Estimated by a model fitted to DFT

Within ML-predicted HSE06, Y on the Zn sublattice adjacent to Ti at a site normally held by Zn in wurtzite ZnO (remark: shallow levels aren't counted) is found to have a E(+3/+2) − E_VBM of 1.87 eV.

Substitutional La on the Ga sublattice paired with interstitial Cr in wurtzite GaN was studied in ML-HSE06 (remark: shallow levels aren't counted), where its +3/+2 thermodynamic level (from VBM) equals 0.61 eV.

Within ML-estimated HSE06, the Re_Ga-O_i complex in InGaZnO4 [P2/m] (an ordered alloy) (remark: shallow levels aren't counted) is found to have a CBM-referenced depth of ε(+3/+2) of 1.82 eV.

A pair made of vanadium at an interstitial site and a vacancy on the hafnium sublattice in Hf1 O2 [Pca21] was studied in estimated HSE (remark: shallow levels aren't counted), where its transition level (+/-) above Ev equals 1.6 eV.